Task: estimate the ML-r2SCAN result for MgSn(BO3)2 (R-3) (remark: without LO-TO splitting).
Answer: maximum zone-center phonon frequency (no LO-TO splitting) 1257 1/cm

Task: estimate the ML-r2SCAN result for the (100) surface of Li2CuS2 (C2/m) (from the bulk band edges).
Answer: ionization energy 4.9 eV

Q: What does ML-r2SCAN give for AcCuPuO6 (P312)?
A: The estimated band gap is 0.8 eV.

Q: What does ML-r2SCAN with HSE06 band edges give for substitutional Cr on the Ga site (Cr_Ga) in Ga7ScP8 (F-43m) (remark: further charges may be stable)?
A: The charge-state transition level (-/0) referenced to the VBM is 1.3 eV.